Estimates from a network trained on simulations for materials that may not exist.

ML-DFT-HSE06 run on BaMg2As2 [R3m, no. 160] finished: reflectance below the gap = 0.22
ML-r²SCAN with HSE06 band edges run on Sc5Si3/Si (111) Schottky junction, with H segregation (remark: this method failed a lab check) finished: hole barrier = 0.9 eV
ML-DFT-r2SCAN run on AlNi4Ag4SnGe4 [P4/mmm] finished: interband ε2 (1 eV) = 36
ML-DFT-r2SCAN run on Mn3Ru [Pm-3m, no. 221] finished: vibrational free energy (100 K) = 31 meV/atom